{"compound": "monoclinic CsKCdPd2", "space_group": "Cc, monoclinic", "method": "ML-r2SCAN+rVV10", "lowest plasma frequency ω_p [eV]": 2.04}
{"compound": "orthorhombic Ag3TaSe2Te2", "space_group": "Cmm2, orthorhombic", "method": "ML-r2SCAN+rVV10", "predicted ∂E_g/∂(ln V) [eV]": 0.63}
{"compound": "ScTi2Fe5W2", "space_group": "P3m1", "method": "ML-r²SCAN", "700–1350 nm absorption cross section per volume of a sphere in water in the small-particle limit [μm²/μm³]": 3.83}
{"compound": "triclinic Sc6Be3SnGe2S18", "space_group": "P-1, triclinic", "method": "ML-r2SCAN+rVV10", "bulk modulus (K) [GPa]": 55}
{"compound": "rhombohedral BaBi2S4", "space_group": "R-3m, rhombohedral", "method": "ML-r2SCAN and r2SCAN+rVV10", "refractive index": 2.96}
{"compound": "rhombohedral Y2CaPd9", "space_group": "R-3m, rhombohedral", "method": "ML-r²SCAN", "Young's modulus of elasticity [GPa]": 114}
{"compound": "hexagonal Y2TaPt6", "space_group": "P6/mmm, hexagonal", "method": "ML-r²SCAN", "T_lum (film thickness 10 nm) [%]": 19.4}
{"compound": "SrGa2S4", "space_group": "Cccm", "system": "neutral S vacancy, S-rich", "method": "ML-r²SCAN", "E_f (unrelaxed) [eV]": 3.70}
{"compound": "orthorhombic Ta2Si3Ni3Ru6W4", "space_group": "Imm2, orthorhombic", "method": "ML-r²SCAN", "cohesive energy including spin-orbit coupling [eV/atom]": 6.47}
{"compound": "monoclinic BaIrF5", "space_group": "C2/c, monoclinic", "method": "ML-r²SCAN", "predicted change in the smallest direct energy gap per unit volumetric strain [eV]": -1.65}
{"compound": "hexagonal Mo4P3Te2", "space_group": "P63/mmc, hexagonal", "method": "ML-PBEsol", "maximum atomic magnetic moment μ_max [μ_B]": 0.198}
{"compound": "I41/amd Sn(110) on Fm-3m NdSb(100)", "method": "ML-r2SCAN+rVV10", "contact potential difference Φ(Sn) − Φ(NdSb) [eV]": 0.55}